compound, functional, remark, Young modulus [GPa]
41.8Al2O3·29.8TeO2·28.4SiO2 glass, ML-r2SCAN+rVV10, a learned potential made the glass, 93
Ni59Si41 glass, ML-r²SCAN, a learned potential made the glass; the modulus is about 15% above a fully relaxed glass's, 148
Ta0.66Hf0.34O2.16N0.114 glass, ML-r2SCAN+rVV10, a learned potential made the glass, 113
amorphous Si66Al18P16 oxide, ML-r2SCAN+rVV10, a learned potential made the glass, 67
53Sc2O3·27La2O3·20B2O3 glass, ML-r2SCAN+rVV10, a learned potential made the glass, 102
amorphous Ge42Sb9Se33S16, ML-r2SCAN+rVV10, a learned potential made the glass, 30
Ge62Sb17Se21 glass, ML-r2SCAN+rVV10, a learned potential made the glass, 50
amorphous In53Ga25W22 oxide, ML-r2SCAN+rVV10, a learned potential made the glass, 87
57ZnO·43SiO2 glass, ML-r2SCAN+rVV10, a learned potential made the glass, 76
Sn14Te67Se19 glass, ML-r2SCAN+rVV10, a learned potential made the glass, 20
46.4TiO2·30.9SiO2·19.6WO3·3.1Ga2O3 glass, ML-r2SCAN+rVV10, a learned potential made the glass, 65
amorphous Ge20Sb32Te44Se4, ML-r2SCAN+rVV10, a learned potential made the glass, 24